Estimates, from a fitted model

Columns: ML-estimated enthalpy of formation ΔH_f [eV/atom]; ML-estimated bulk modulus [gigapascals]; ML-estimated linear thermal expansion coefficient [10⁻⁶ K⁻¹]; ML-estimated atomic volume [Å³]; ML-estimated melting point [kelvin]
Ce4O7 is -3.8 180 12.3 14.19 2947
Sb3Te2O is -0.43 41 17.4 27.3 802
Hf3MnCo3Au9 is -0.36 170 11.9 16.37 1445
hexagonal Zn0.95Cd0.05O (P6_3mc) is -1.8 140 4.3 12.23 1988
tetragonal IrH4NaO4 (I4_1/a) is -1.1 56 21.0 8.97 796
gadolinium(II) oxide is -3.1 150 11.8 14.79 2836
lithium tetrahydrogallate is -0.14 10 32.0 11.98 341
Fe11B19 is -0.24 240 10.2 7.77 1796
MgTiNi2 is -0.26 130 14.2 13.67 1450
Yb2ZnS4 is -1.8 73 9.0 22.8 1749
Mn0.68Sb0.32O2 is -1.8 190 5.7 10.30 1752
thallic chloride is -0.8 13 32.5 28.7 437
hexagonal BaNb0.05Fe0.95AlO4 (P6_3) is -2.8 90 7.0 15.34 1834
Ge2Rh3 is -0.54 200 11.8 14.21 1567
Nd2Ga3Ir is -0.77 90 11.9 20.5 1506
Dy2Pb2O7 is -2.3 170 9.5 13.60 1845
PdBa2 is -0.44 18 22.7 40.8 902
FeGeP4Pt6O19 is -1.6 80 6.9 13.14 1207
rhombohedral YPO (R-3m) is -2.6 110 11.3 16.56 1946
triclinic RbTbSe2O8 (P-1) is -1.8 42 19.2 15.56 1116
Gd2Mn2O7 is -2.9 200 7.6 11.33 2003
CsHg3 is -0.26 17 39.1 32.5 464
Rb2CeNaCl6 is -2.4 20 26.5 31.6 982
PbWSe4 is -0.36 32 14.2 26.2 1026
RuC is 0.11 310 6.0 9.85 2108
Na2PtCl4 is -1.5 17 42.7 24.6 710
Ag3BiS3 is -0.21 32 15.6 22.1 840
NiSb3 is -0.17 90 11.8 23.1 947
Si2Pb is 0.21 65 4.5 25.3 841
Na3Al2F9 is -3.6 57 19.1 11.58 1034
AlCrFO4Si is -3.1 140 6.8 10.33 1774
NbB1.93Te0.06 is -0.72 280 7.3 9.33 3168